Machine-learning estimates, not calculations

When In on the Hf site next to interstitial Be in monoclinic HfO2 (P21/c) is calculated with estimated HSE06, the binding energy (attraction positive) for In_Hf(0) + Be_i(+2) → In_Hf–Be_i(+2) is 0.34 eV.
When Sc in place of one In atom beside substitutional Na on the In sublattice in zinc-blende InP is calculated with ML-predicted HSE06, the binding energy evaluated at the conduction band's bottom is -0.01 eV.
When a single Cd atom replacing C next to B at a site normally held by C in C (Fd-3m) is calculated with estimated HSE06, the equilibrium binding energy at mid-gap is 0.33 eV.
We ran estimated HSE06 on indium in place of one silicon atom next to a silicon vacancy in beta-Si3N4 (P63/m) and found that its energy gain upon In_Si(-1) + v_Si(0) → In_Si–v_Si(-1) is 0.83 eV.